Output of a DFT surrogate for known or invented materials.

When amorphous Sn35Se65 is calculated with ML-HSE06 hybrid DFT (remark: a learned potential made the glass), the estimated energy gap excluding band tails is 1.58 eV.
When amorphous Si$_{19}$Ga$_{10}$Sb$_4$Se$_{67}$ is calculated with ML-r²SCAN+D3 (remark: a learned potential made the glass), the estimated energy gap excluding band tails is 1.90 eV.
We ran ML-r²SCAN+D3 on amorphous As$_{31}$Sb$_9$Se$_{37}$S$_{23}$ (remark: a learned potential made the glass) and found that its estimated energy gap excluding band tails is 1.72 eV.
We ran ML-HSE06 hybrid DFT on amorphous Si52Ta21Mg20Al7 oxide (remark: a learned potential made the glass) and found that its estimated E$_g$ including tail states is 5.11 eV.
When amorphous Si$_{0.85}$Ta$_{0.15}$O$_{1.193}$N$_{0.588}$ is calculated with ML-r2SCAN meta-GGA (remark: a learned potential made the glass), the estimated E$_g$ including tail states is 2.41 eV.
We ran ML-r2SCAN meta-GGA on amorphous Ta$_{0.58}$La$_{0.21}$Si$_{0.21}$O$_{1.355}$N$_{0.553}$ (remark: a learned potential made the glass) and found that its estimated E$_g$ including tail states is 2.78 eV.
We ran ML-HSE06 hybrid DFT on amorphous Si$_{0.63}$Y$_{0.21}$Ta$_{0.16}$O$_{1.72}$N$_{0.17}$ (remark: a learned potential made the glass) and found that its estimated E$_g$ including tail states is 4.54 eV.
When amorphous As$_{21}$Si$_{14}$Te$_{56}$Se$_9$ is calculated with ML-r²SCAN+D3 (remark: a learned potential made the glass), the estimated energy gap excluding band tails is 1.19 eV.
When amorphous Ge18Se72S10 is calculated with ML-r²SCAN+D3 (remark: a learned potential made the glass), the estimated energy gap excluding band tails is 1.81 eV.
We ran ML-r2SCAN meta-GGA on amorphous Si$_{0.47}$La$_{0.45}$Al$_{0.08}$O$_{1.535}$N$_{0.133}$ (remark: a learned potential made the glass) and found that its estimated E$_g$ including tail states is 3.90 eV.
When amorphous Al44Ge32Y24 oxide is calculated with ML-HSE06 hybrid DFT (remark: a learned potential made the glass), the estimated E$_g$ including tail states is 5.02 eV.
We ran ML-HSE06 hybrid DFT on amorphous As$_{43}$Ge$_9$Se$_{48}$ (remark: a learned potential made the glass) and found that its estimated energy gap excluding band tails is 2.09 eV.
When amorphous Al95Ti5 oxynitride with 14% N is calculated with ML-r2SCAN meta-GGA (remark: a learned potential made the glass), the estimated E$_g$ including tail states is 2.74 eV.
We ran ML-r2SCAN meta-GGA on amorphous Si71Ta29 oxynitride with 20% N (remark: a learned potential made the glass) and found that its estimated E$_g$ including tail states is 2.63 eV.
When amorphous 89.3SiO$_2$-9.1SrO-1.5Sc$_2$O$_3$ (mol%) is calculated with ML-HSE06 hybrid DFT (remark: a learned potential made the glass), the estimated E$_g$ including tail states is 5.71 eV.
We ran ML-HSE06 hybrid DFT on amorphous Ge$_{29}$Si$_9$Se$_{62}$ (remark: a learned potential made the glass) and found that its estimated energy gap excluding band tails is 2.25 eV.